| formula | method | remark | work of separation [J/m²] |
|---|---|---|---|
| Ta2AlC(0001)/KLuS2(10-14) stack | ML-r²SCAN+rVV10 | this method failed a lab check | 1.45 |
| AlAs(110)/BP(111)A stack, lattice match 2 | ML-r²SCAN+rVV10 | this method failed a lab check | 1.59 |
| Cu2ZnGeSe4(101)/tetragonal YSi2(001) stack | ML-r²SCAN+rVV10 | this method failed a lab check | 1.20 |
| PdCoO2(01-12)/MnO(100) stack | ML-r²SCAN+rVV10 | this method failed a lab check | 1.97 |
| XeF4(10-2)/Sb2S3(101) stack | ML-r²SCAN+rVV10 | this method failed a lab check | 0.86 |
| Na(110)/CsPbCl3(100) stack | ML-r²SCAN+rVV10 | this method failed a lab check | 0.51 |
| InGaSb2(100) [zincblende (110)]/Mo(100) stack, lattice match 4 | ML-r²SCAN+rVV10 | this method failed a lab check | 2.82 |
| Zr(0001)/FeS(100) [Pnma] stack | ML-r²SCAN+rVV10 | this method failed a lab check | 3.70 |
| Fm-3m Co2FeSi(110) on P4/mbm Nb3Si2(100), fit 3 | ML-r²SCAN+rVV10 | this method failed a lab check | 3.83 |
| Ti2AlC(0001)/Os(0001) stack | ML-r²SCAN+rVV10 | this method failed a lab check | 5.97 |
| Sm2O2Te(101)/HfS3(001) stack | ML-r²SCAN+rVV10 | this method failed a lab check | 0.54 |
| LaOBr(001)/MnAs(10-11) stack, lattice match 2 | ML-r²SCAN+rVV10 | this method failed a lab check | 0.53 |
| AuSn4(001)/MoSe2(0001) stack | ML-r²SCAN+rVV10 | this method failed a lab check | 0.36 |
| KInTe2(110)/Cs2TeCl6(111) stack | ML-r²SCAN+rVV10 | this method failed a lab check | 0.23 |
| Pm-3m RuAl(100) on Cmm2 V2MoO8(010) | ML-r²SCAN+rVV10 | this method failed a lab check | 3.14 |
| GaAs(110)/GaAs(100) stack, lattice match 2 | ML-r²SCAN+rVV10 | this method failed a lab check | 1.14 |
| Al(111)/BiF3(100) stack | ML-r²SCAN+rVV10 | this method failed a lab check | 1.06 |
| Cmcm ZrSi2(021) on Pm-3m BaSnO3(100) | ML-r²SCAN+rVV10 | this method failed a lab check | 2.06 |
| Zr3Al3C5(0001)/BaTiO3(010) [Pnma] stack | ML-r²SCAN+rVV10 | this method failed a lab check | 2.41 |
| AgBr(100)/Ge2As2Te5(0001) stack | ML-r²SCAN+rVV10 | this method failed a lab check | 0.43 |
| F-43m BP(110) on Pmmn Ag3Sn(001) | ML-r²SCAN+rVV10 | this method failed a lab check | 1.36 |
| LaZn(111)/FeNi3(100) stack | ML-r²SCAN+rVV10 | this method failed a lab check | 3.50 |
| Nb3Te(100)/hexagonal MoTe2(0001) stack | ML-r²SCAN+rVV10 | this method failed a lab check | 1.25 |
| YB2(11-20)/Ti2C(100) stack | ML-r²SCAN+rVV10 | this method failed a lab check | 3.18 |